Surrogate-model predictions

1. HfB2 (10-11) on a Nb3Ge (110) substrate: estimated r2SCAN+rVV10 work of separation (WoS) 4.4 J m-2
2. MgPd (110) on a Zr2Ni (211) substrate: estimated r2SCAN+rVV10 work of separation (WoS) 3 J m-2
3. PrB6 (111) on a Re (0001) substrate: estimated r2SCAN+rVV10 work of separation (WoS) 3.4 J m-2
4. Cd(0001) on Sr-ended SrZrO3(010) (orthorhombic perovskite structure): estimated r2SCAN+rVV10 (remark: this method failed a lab check: a work of adhesion's change between two substrates) interfacial cleavage energy 0.7 J m-2
5. PtGe (101) on a RbLuSe2 (10-14) substrate: estimated r2SCAN+rVV10 (remark: this method failed a lab check: work of separation) work of separation (WoS) 0.7 J m-2
6. V8N (100) on an Au (110) substrate: estimated r2SCAN+rVV10 work of separation (WoS) 3.9 J m-2
7. SrGa4 (112) on a KCl (110) substrate: estimated r2SCAN+rVV10 (remark: this method failed a lab check: work of separation) work of separation (WoS) 0.5 J m-2
8. V3Sb (110) on a NbAs2 (001) substrate: estimated r2SCAN+rVV10 work of separation (WoS) 4.9 J m-2
9. Pm-3m LiTl(111) on R-3m BaSiF6(11-20): estimated r2SCAN+rVV10 (remark: this method failed a lab check: work of separation) work of separation (WoS) 0.7 J m-2
10. PtCoO2 (01-12) on a CoAl (111) substrate: estimated r2SCAN+rVV10 work of separation (WoS) 3 J m-2
11. Im-3m Na(110) on R-3m RbLuO2(0001): estimated r2SCAN+rVV10 (remark: this method failed a lab check: work of separation) work of separation (WoS) 0.1 J m-2
12. Pm-3m YZn(111) on R-3c Ga2O3(0001): estimated r2SCAN+rVV10 (remark: this method failed a lab check: work of separation) work of separation (WoS) 3.7 J m-2